Machine-learning estimates, not calculations

crystal; method; remark; work of separation per unit area [J/m^2]
molybdenum phosphide (10-11)/ruthenium dioxide (100) stack; surrogate r²SCAN+rVV10; -; 3.11
diyttrium carbide (0001)/4H silicon carbide (0001)A stack; surrogate r²SCAN+rVV10; this method failed a lab check: work of separation; 3.64